Surrogate-model predictions

surrogate hybrid DFT (HSE06) predicts that Be on Ca's site next to interstitial N in CaF2 (Fm-3m) (remark: shallow levels aren't counted) has a (-1/0) acceptor level above the valence band of 4.37 eV. ML-predicted hybrid DFT (HSE06) predicts that a nearest-neighbor Mo$_\text{Zr}$–Na$_\text{Si}$ pair in ZrSiO$_4$ (I4$_1$/amd) (remark: shallow levels aren't counted) has a (-2/-1) double acceptor level above the valence band of 3.87 eV.